Estimates for ideal, clean interfaces

Task: estimate the ML-estimated r²SCAN+rVV10 result for P-31c Ti₃O(10-10) on top of P6₃mc ZnO(10-10) (remark: this method failed a lab check: work of separation).
Answer: work of separation 3 J/m2